Machine-learning estimates for possibly hypothetical materials (not simulated directly):

formula  symmetry  system  method  remark  result
amorphous Si87Cu13 oxynitride with 47% N  -  -  ML-r2SCAN  a learned potential made the glass  static dielectric constant ε0 6.76
cubic Rb3SbTe4  I-43m, no. 217  Sb-site vacancy (VSb), growth conditions most conducive to defect formation  ML-r2SCAN+rVV10 with HSE06 band edges  further charges may be stable  defect formation energy E^f for a mid-gap Fermi level 1.41 eV
rhombohedral Sc6WO12  R-3, no. 148  (Sc_W + W_Sc) defect complex, charge: 0  ML-r2SCAN  -  energy required to interchange two atoms on nearby lattice sites 1.43 eV
melt-quenched amorphous Nb17.2Bi15.9O66.9  -  -  ML-r2SCAN+rVV10  a learned potential made the glass  tensile modulus 59 GPa
amorphous HfSiO4 with an Al3Y metal gate  -  -  ML-r2SCAN  a learned potential made the glass; this method failed a lab check  Φm,eff 3.76 eV
triclinic C3H7ClN8  P-1, no. 2  -  ML-HSE06  -  predicted Eg 4.65 eV
monoclinic In2GeSe6  C2/c, no. 15  -  ML-r2SCAN+rVV10  -  effective mass of a hole (m*h) 1.83 m₀
monoclinic LaAl6Cd3Sb3Te9  Cc, no. 9  -  ML-r2SCAN+rVV10  -  bulk elastic modulus 40.3 GPa
junction between AlGaN (25% Al) and In0.1875Al0.0625Ga0.75N, strained to GaN (0001)  -  -  ML-HSE06 with spin–orbit coupling  this method failed a lab check  conduction band offset of the second layer with respect to the first layer -0.73 eV
melt-quenched amorphous Ta23Zr6.5O70.5  -  -  ML-r2SCAN+rVV10  a learned potential made the glass  formation energy -3.15 eV/atom
melt-quenched amorphous Al21.2Hf7.6Ta5.4Zr1.8O64  -  -  ML-r2SCAN+rVV10  a learned potential made the glass  tensile modulus 145 GPa
Zr2Si deposited on GaN(10-10)  -  -  ML-r2SCAN  -  areal energy density of the interface 0.06 J m-2
hexagonal Sc2Fe3Sb  P63/mmc, no. 194  neutral Fe-site vacancy (VFe), Fe-rich  ML-r2SCAN  -  defect formation energy 1.47 eV
cubic Ti6IrIn  Pm-3, no. 200  -  ML-r2SCAN  -  ħω_p 2.40 eV
Ag5SbS4(010) on a LiGa(100) substrate  -  -  ML-r2SCAN+rVV10  this method failed a lab check  W_sep 1.37 J m-2
orthorhombic YScRh2Te2  Pmn21, no. 31  -  ML-r2SCAN  -  G-modulus 48.1 GPa